## amorphous Al₀.₇Si₀.₃O₁.₂N₀.₃/GaAs interface
ML-r²SCAN with hybrid band edges results
remark: a learned potential made the glass; this method failed a lab check
electron barrier height: 2.47 eV

## amorphous Al₀.₇Dy₀.₃O₁.₅/SiGe₃ interface
ML-r²SCAN with hybrid band edges results
remark: a learned potential made the glass; this method failed a lab check; 4f levels left out
electron barrier height: 2.51 eV

## amorphous Si0.8Ti0.2O1.9 on In2AsP
ML-r²SCAN with hybrid band edges results
remark: a learned potential made the glass; this method failed a lab check
electron barrier height: 3.33 eV

## amorphous Ta₀.₉Sr₀.₁O₁.₇₁N₀.₄₃/SiGe interface
ML-r²SCAN with hybrid band edges results
remark: a learned potential made the glass; this method failed a lab check
electron barrier height: 0.78 eV

## amorphous Al₀.₅Zr₀.₅O₁.₅N₀.₁₇/InGaAs₂ interface
ML-r²SCAN with hybrid band edges results
remark: a learned potential made the glass; this method failed a lab check
electron barrier height: 2.51 eV

## amorphous Nb2O5 on SiGe3
ML-r²SCAN with hybrid band edges results
remark: a learned potential made the glass; this method failed a lab check
electron barrier height: 0.63 eV

## amorphous La₀.₅Sc₀.₅O₀.₉₁N₀.₃₉/ML MoTe₂ interface
ML-r²SCAN with hybrid band edges results
remark: a learned potential made the glass; this method failed a lab check
electron barrier height: 2.31 eV

## amorphous Sc₀.₉Nb₀.₁O₁.₆/4H-SiC interface
ML-r²SCAN with hybrid band edges results
remark: a learned potential made the glass; this method failed a lab check
electron barrier height: 0.26 eV

## amorphous Be0.9Hf0.1O1.1 on InAlAs2
ML-r²SCAN with hybrid band edges results
remark: a learned potential made the glass; this method failed a lab check
electron barrier height: 2.82 eV

## amorphous Si₀.₈Ga₀.₂O₁.₉/GaN interface
ML-r²SCAN with hybrid band edges results
remark: a learned potential made the glass; this method failed a lab check
electron barrier height: 3.04 eV

## amorphous Si₀.₈Ba₀.₂O₁.₈/ML WSe₂ interface
ML-r²SCAN with hybrid band edges results
remark: a learned potential made the glass; this method failed a lab check
electron barrier height: 2.11 eV

## amorphous Ta₀.₇Lu₀.₃O₂.₂/ML MoTe₂ interface
ML-r²SCAN with hybrid band edges results
remark: a learned potential made the glass; this method failed a lab check
electron barrier height: 0.99 eV